| compound | symmetry | case | functional | remark | result |
|---|---|---|---|---|---|
| (001) Ba2IrO4 surface | #142 | - | ML-DFT-r2SCAN | - | r2SCAN-calculated fluorine adsorption energy ΔE_F -0.26 eV |
| (210) FeNb3O9 surface | #26 | from the bulk band edges | ML-DFT-r2SCAN | - | valence band maximum below the vacuum level 7.75 eV |
| Tl2Ge2Se5 | #15 | - | ML-DD-r2SCANH with spin-orbit coupling | - | estimated Eg 2.21 eV |
| Sn (110) [I4_1/amd] on a MgTe (10-10) [P6_3mc] substrate | - | - | ML-r2SCAN+rVV10 | this method failed a lab check | ideal work of separation (W_sep) 0.47 J m-2 |
| K(110) on BeAl2O4(100) (olivine structure) | - | - | ML-r2SCAN+rVV10 | this method failed a lab check | separation work 1.04 J m-2 |
| CdTe (110) [F-43m] covered by Li2S (111) [Fm-3m], fit 2 | - | - | ML-r2SCAN+rVV10 with HSE06 band edges | - | valence band step from the substrate to the film -0.46 eV |
| melt-quenched amorphous titanium tantalum tellurium oxide (Ta/(Ti+Ta+Te) = 0.38, Te/(Ti+Ta+Te) = 0.16) | - | - | ML-r2SCAN+rVV10 | a learned potential made the glass | formation energy -2.85 eV per atom |
| Zn3Cr3O8 | P4/mmm | (103) surface | ML-DFT-r2SCAN | - | E_vac − EF 5.03 eV |